{"formula": "Ge1 Sb3", "sg": "P63/mmc", "case": "Sb_Ge + Ge_Sb antisite pair, charge: 0", "xc": "ML-r2SCAN", "energy to exchange two nearby atoms [eV]": 0.3}
{"formula": "Zr", "sg": "P63/mmc", "case": "dilute P solute", "xc": "ML-r2SCAN", "heat of solution from its element [eV]": -1.5}
{"formula": "Al8 As7 Sb1", "sg": "F-43m", "case": "Mg on the Al site, at the allowed chemical potentials that minimize its formation energy", "xc": "ML-r2SCAN with HSE06 band edges", "remark": "further charges may be stable", "formation energy with Fermi level in mid gap [eV]": 0.8}
{"formula": "Y2C on AlGaAs2(001)", "xc": "ML-r2SCAN with HSE06 band edges", "remark": "this method failed a lab check", "electron barrier [eV]": 0.4}
{"formula": "MnSe(100) [Fm-3m]/CuGaS2(110) [I-42d] junction", "xc": "ML-r2SCAN+rVV10 with HSE06 band edges", "valence offset (film less substrate) [eV]": 0.2}
{"formula": "non-crystalline Ge11Te56Se33 (at.%)", "xc": "ML-r2SCAN+rVV10", "remark": "a learned potential made the glass", "Young's modulus [GPa]": 17}
{"formula": "N6 Re3 Zr1", "sg": "P63/mcm", "xc": "ML-HSE06", "estimated band gap [eV]": 0.0}
{"formula": "non-crystalline Ge37As34Se29 (at.%)", "xc": "ML-r2SCAN+rVV10", "remark": "a learned potential made the glass", "density [g/cm³]": 4.8}
{"formula": "InAlAs2(001)/HfPt3 interface", "xc": "ML-r2SCAN", "interface energy [J/m²]": 1.1}
{"formula": "tetragonal platinum(II) sulfide", "case": "Cl on the S site", "xc": "ML-r2SCAN with HSE06 band edges", "remark": "further charges may be stable", "transition level above valence band (+1/0) [eV]": 1.6}
{"formula": "C1 Ce1 Cr2 Ge2", "sg": "P4/mmm", "case": "(110) face", "xc": "ML-r2SCAN", "work function [eV]": 3.7}
{"formula": "HfN (hafnium nitride)", "sg": "P-62m", "xc": "ML-r2SCAN", "plasma frequency [eV]": 3.4}